| Formula | Symmetry | Case | Functional | Remark | Result |
|---|---|---|---|---|---|
| As4 Mn3 Ni1 Pd3 | P-1, No. 2 | - | ML-r²SCAN | - | G-modulus 32 GPa |
| B1 S4 Sc1 Si2 | P2_12_12, No. 18 | neutral Sc vacancy, Sc-rich | ML-r²SCAN | - | E_f 6.0 eV |
| K6 O4 Zn1 | P6_3mc, No. 186 | - | ML-r²SCAN | - | r2SCAN electronic dielectric constant 3.1 |
| a-Si:H (28 at.% H, 2.187 g/cm3) | - | - | ML-r2SCAN+rVV10 | a learned potential made the glass | E_form 0.2 eV per atom |